Surrogate-model predictions

| compound | space group | case | theory | remark | result |
|---|---|---|---|---|---|
| hafnon (hafnium orthosilicate) | - | Al_Hf–Sn_Si | estimated HSE06 | shallow levels aren't counted | (+1/0) CTL above the VBM 0.51 eV |
| wurtzite ZnO | P63mc | Y on Zn's site next to interstitial H | ML-predicted HSE06 | shallow levels aren't counted | (+2/0) CTL above the VBM 2.45 eV |
| wurtzite beryllia | P63mc | indium-for-beryllium substitution paired with vanadium in an interstitial position | ML-estimated HSE06 | shallow levels aren't counted | (+2/+1) CTL above the VBM 5.5 eV |
| zincblende zinc sulphide | - | Ag_Zn–Ti_Zn | surrogate HSE06 | shallow levels aren't counted | (0/-1) CTL above the VBM 2.54 eV |
| anatase (titania) | - | N_i–Na_i | ML-estimated HSE06 | shallow levels aren't counted | (+3/+2) CTL above the VBM 2.08 eV |
| theta-aluminum oxide | C2/m | La_Al–Mg_Al | surrogate HSE06 | shallow levels aren't counted | (0/-1) CTL above the VBM 1.26 eV |
| zinc-blende GaAs | F-43m | Ti on Ga's site next to interstitial Be | ML-predicted HSE06 | shallow levels aren't counted | (+2/0) CTL above the VBM 0.94 eV |
| bixbyite scandia | - | Be_i–Na_i | ML-HSE06 | shallow levels aren't counted | (+1/-1) CTL above the VBM 5.3 eV |